Machine-learning estimates, not calculations

Within estimated HSE, the Ni–vacancy complex (Ni_i–Va_Ti) in anatase titanium(IV) oxide (I41/amd) (remark: shallow levels aren't counted) is found to have a (-2/-3) defect level above the top of the valence band of 2.99 eV. The S–N complex (S_O–N_O) in rhombohedral lanthanum aluminium oxide (R-3c) was studied in surrogate HSE, where its binding energy of the complex (positive means attraction) for N_O^0 + S_O^+2 -> (N_O–S_O)^+2 equals 1.34 eV. Sc interstitial migration in β-trisilicon tetranitride (q=+3) was studied in ML-estimated r²SCAN, where its migration barrier equals 0.25 eV. Within ML-estimated HSE, Li on Ga's site next to interstitial N in wurtzite GaN (P63mc) is found to have a binding energy of the complex (positive means attraction) for Li_Ga^-2 + N_i^+1 -> (Li_Ga–N_i)^-1 of 2.26 eV.